Estimated by a model fitted to DFT

Within estimated r2SCAN+rVV10, orthorhombic Fe3Al2Si4(021) on a body-centered tetragonal In(110) substrate is found to have a work of separation of 1.79 J/m^2. Within estimated r2SCAN+rVV10, Pnnm Pd2B(101) on Pnnm PtO2(010) (remark: this method failed a lab check: work of separation) is found to have a work of separation of 2.31 J/m^2. P4/mmm TiAlN2(001) [rock salt (100)] on Fddd SrN6(011) was studied in estimated r2SCAN+rVV10 (remark: this method failed a lab check: work of separation), where its work of separation equals 1.06 J/m^2. Within estimated r2SCAN+rVV10, hexagonal NbSe2(0001) on a monoclinic Pd5B2(201) substrate is found to have a work of separation of 1.41 J/m^2. Within estimated r2SCAN+rVV10, Fd-3m SrPd2(100) on Fd-3m HfMo2(110) is found to have a work of separation of 3.28 J/m^2. Within estimated r2SCAN+rVV10, cubic VN(100) on a hexagonal K3Sb(10-10) substrate (remark: this method failed a lab check: work of separation) is found to have a work of separation of 0.32 J/m^2. Within estimated r2SCAN+rVV10, C15 NdMg2(100) on a cubic Fe3O4(100) substrate is found to have a work of separation of 3.1 J/m^2. hexagonal PtSn(10-11) on a tetragonal ZnSnP2(110) substrate was studied in estimated r2SCAN+rVV10 (remark: this method failed a lab check: work of separation), where its work of separation equals 1.65 J/m^2. cubic YB6(111) on a cubic Fe3O4(111) substrate was studied in estimated r2SCAN+rVV10, where its work of separation equals 2.73 J/m^2. Within estimated r2SCAN+rVV10, MoSi2-type TaNi2(001) on a perovskite NdScO3(100) substrate (remark: this method failed a lab check: work of separation) is found to have a work of separation of 2.01 J/m^2. Fd-3m HfW2(100) on Pm-3m SrTiO3(110) was studied in estimated r2SCAN+rVV10 (remark: this method failed a lab check: work of separation), where its work of separation equals 2.32 J/m^2. trigonal Ta2C(01-11) on a tetragonal CuBSe2(110) substrate was studied in estimated r2SCAN+rVV10 (remark: this method failed a lab check: work of separation), where its work of separation equals 1.95 J/m^2. Within estimated r2SCAN+rVV10, B20 PdGa(111) on a hexagonal Dy(0001) substrate is found to have a work of separation of 3.51 J/m^2. P6/mmm YSi2(11-20) on Fdd2 Ag2O3(110) was studied in estimated r2SCAN+rVV10 (remark: this method failed a lab check: work of separation), where its work of separation equals 6.34 J/m^2. Within estimated r2SCAN+rVV10, the Ag(111)–Mo2N(001) interface (remark: this method has passed no lab check, and failed one on pairs that react) is found to have a work of separation of 2.26 J/m^2. orthorhombic PdSi(011) on an orthorhombic PtGe(011) substrate was studied in estimated r2SCAN+rVV10, where its work of separation equals 2.72 J/m^2. Within estimated r2SCAN+rVV10, Fm-3m Mg2Sn(110) on I222 Ag2BaSnS4(001) is found to have a work of separation of 0.94 J/m^2. Within estimated r2SCAN+rVV10, hexagonal LaZn5(10-10) on a body-centered tetragonal In(001) substrate is found to have a work of separation of 1.81 J/m^2. Within estimated r2SCAN+rVV10, hexagonal MnAs(10-10) on a fcc Co(100) substrate is found to have a work of separation of 2.8 J/m^2. Within estimated r2SCAN+rVV10, cubic SrZrO3(100) on an orthorhombic SiSe2(110) substrate is found to have a work of separation of 0.39 J/m^2. hexagonal Ta4AlC3(0001) on a hexagonal C(0001) substrate was studied in estimated r2SCAN+rVV10, where its work of separation equals 1.1 J/m^2. Within estimated r2SCAN+rVV10, the Cr(110)–Ta3N5(110) interface (remark: this method failed its lab check) is found to have a work of separation of 2.67 J/m^2. fcc Rh(111) on a rhombohedral ScBO3(10-11) substrate was studied in estimated r2SCAN+rVV10 (remark: this method failed a lab check: work of separation), where its work of separation equals 0.83 J/m^2. Within estimated r2SCAN+rVV10, trigonal HfS2(0001) on a rhombohedral KPrTe2(0001) substrate is found to have a work of separation of 0.35 J/m^2.